Machine-learning estimates, not calculations

formula & theory & remark & work of separation [J/m²] \\
\hline
KBr (110)/Bi$_2$In$_4$S$_9$ (001) junction & ML-estimated r2SCAN+rVV10 & - & 0.37 \\
PtAl (111)/Ca (111) junction & ML-estimated r2SCAN+rVV10 & - & 3.18 \\
I4/mmm Na2HgO2(001) on P4/nmm SrHCl(001) & ML-estimated r2SCAN+rVV10 & - & 0.17 \\
LaGaO$_3$ (010) (orthorhombic perovskite type)–Ce (001) interface & ML-estimated r2SCAN+rVV10 & this method failed a lab check: a work of adhesion's change between two substrates & 3.75 \\